Estimates, from a fitted model

compound | ML-estimated modulus of compression [GPa]
Ga2Mn (Fddd, orthorhombic), 82
Fe0.12Mn0.88, 112
Ce2GeSO4, 109
Ar0.4As0.6, 19.2
Nd1.7Pr0.3O3, 139
KTeVS5, 19.5
FeWF6, 21.9
Co(AlCl4)2, 13.3
Na6Ca2H4S6O21, 38.6
RbMnBiI6, 12.2
Cs3VS3H4O15, 20.0
KSmSe2, 37.8
K3Mg(BS2)5, 18.5
Os3In7, 113
PrNiH3WO7, 86
NdRu4As12, 133